# Output of a DFT surrogate for real and hypothetical materials (not calculations)

Calculations on Ba3Sr2Ca3 (Pmmn) with ML-r²SCAN yield an imaginary part of the interband dielectric function at 1.25 eV of 18.2.
With ML-r²SCAN, we obtain for CuAl₄As₂ (No. 166) a hydrostatic bulk modulus of 79 GPa.
With ML-r²SCAN, we obtain for Ru₂MoCu (No. 123) a density of 11.1 g/cc.
Calculations on SrNaGa₂ (No. 38) with ML-r²SCAN yield a density of states at the Fermi energy of 0.519 per eV per atom.
Calculations on FeCo₁₄La (No. 65) with ML-r²SCAN yield a density of states at the Fermi level of 0.80 per eV per atom.
Calculations on AlAs/GaAsP (81.25% P), (001) orientation, at the in-plane lattice constant of GaAs with ML-HSE06 + SOC yield a predicted band gap of GaAs₀.₁₈₇₅P₀.₈₁₂₅ of 1.62 eV.
Calculations on K₂In₃Ag₂P₃S₁₄ (No. 121) with ML-r²SCAN+rVV10 yield a C44 of 10.6 GPa.
With ML-r²SCAN, we obtain for NbPd₇ (No. 139) a reflectance (λ = 633 nm) of 67.5 %.